Estimates for ideal, clean interfaces

According to ML-r2SCAN+rVV10, Cu₂SnTe₃(101) on ScCl₃(0001) (remark: this method failed a lab check: work of separation) has a work of separation of 0.18 J/m².
According to ML-r2SCAN+rVV10, tetragonal PbTiO₃(210) on Si(110) has a work of separation of 1.77 J/m².
At the ML-r2SCAN+rVV10 level, TbZn(110) on tetragonal BaTiO₃(210) (remark: this method failed a lab check: work of separation) shows a work of separation of 2.16 J/m².
According to ML-r2SCAN+rVV10, HfS₂(0001) on In₂Ge₂O₇(010) has a work of separation of 0.36 J/m².
According to ML-r2SCAN+rVV10, Pnma SrZrO3(001) on Fm-3m Ba2MgWO6(110) has a work of separation of 1.3 J/m².
At the ML-r2SCAN+rVV10 level, P63/mmc PtSn(10-11) on I-42d AgInS2(110) (remark: this method failed a lab check: work of separation) shows a work of separation of 1.31 J/m².
At the ML-r2SCAN+rVV10 level, Pm-3m LaB6(111) on Pm-3m NdB6(111) shows a work of separation of 2.98 J/m².
At the ML-r2SCAN+rVV10 level, Ni₃S₂(101̄1) on La₄Ti₃O₁₂(101̄4) (remark: this method failed a lab check: work of separation) shows a work of separation of 0.78 J/m².
At the ML-r2SCAN+rVV10 level, the Re(0001)/BiOCl(001) interface (remark: this method failed a lab check: a work of adhesion's change between two substrates) shows a work of separation of 0.46 J/m².
At the ML-r2SCAN+rVV10 level, the Pd(001)/LiYF₄(112) interface (remark: this method failed a lab check: a work of adhesion's change between two substrates) shows a work of separation of 0.54 J/m².
According to ML-r2SCAN+rVV10, Co₂MnSi(111) on InTe(111) has a work of separation of 2.34 J/m².
According to ML-r2SCAN+rVV10, Y₂C(0001) on TaB(001) has a work of separation of 2.68 J/m².
At the ML-r2SCAN+rVV10 level, LiPb(112̄0) on Bi₄Te₃(101̄1) (remark: this method failed a lab check: work of separation) shows a work of separation of 0.72 J/m².
According to ML-r2SCAN+rVV10, P-3m1 CaZn2As2(10-11) on R-3c Al2O3(0001) has a work of separation of 1.23 J/m².
At the ML-r2SCAN+rVV10 level, the Re(0001)/ZrSiO₄(101) interface (remark: this method failed a lab check: a work of adhesion's change between two substrates) shows a work of separation of 1.26 J/m².
According to ML-r2SCAN+rVV10, PdAs₂(100) on VN(100) has a work of separation of 1.69 J/m².
According to ML-r2SCAN+rVV10, Cmcm ZrSi(001) on P42/mnm MoO2(100) has a work of separation of 2.55 J/m².
At the ML-r2SCAN+rVV10 level, SrAl₄O₇(100) on TiO₂(101) [P4₂/mnm] shows a work of separation of 1.09 J/m².
At the ML-r2SCAN+rVV10 level, Ba₂Nb₅O₉(001) on MgO(100) (remark: this method failed a lab check: work of separation) shows a work of separation of 1.92 J/m².
According to ML-r2SCAN+rVV10, MgSb₂O₆(001) on BaMg₂Sb₂(101̄1) has a work of separation of 1.92 J/m².
At the ML-r2SCAN+rVV10 level, Ru(0001) on Sr-ended SrZrO3(101) (orthorhombic perovskite structure) (remark: this method failed a lab check: a work of adhesion's change between two substrates) shows a work of separation of 1.03 J/m².
According to ML-r2SCAN+rVV10, Hf(101̄0) on GaGeTe(0001) (remark: this method failed a lab check: work of separation) has a work of separation of 1.57 J/m².
According to ML-r2SCAN+rVV10, P63/mmc CuS(0001) on P63/mmc Nb2GaC(0001) has a work of separation of 4.1 J/m².
According to ML-r2SCAN+rVV10, C2/c SnNb2O6(100) on Fdd2 Au2O3(010) has a work of separation of 1.23 J/m².